Machine-learning estimates, not calculations

Crystal  Space group  Case  Functional  Result
4H-SiC  P63mc  Ag on Si's site next to a vacancy of C  estimated HSE  association energy (EF at the CBM, positive means attraction) 2.06 eV
cubic diamond (C)  -  (Mg_C + Fᵢ) complex  surrogate HSE  association energy (Mg_C⁻ + Fᵢ⁻ -> (Mg_C-Fᵢ)²⁻, positive means attraction) 0.91 eV
α-Al2O3  R-3c  interstitial Be next to interstitial Cu  ML-estimated HSE  association energy (neutral defects, positive means attraction) 1.16 eV
2H-WS₂  -  (P_S + Crᵢ) complex  ML-predicted HSE  association energy (neutral defects, positive means attraction) 1.64 eV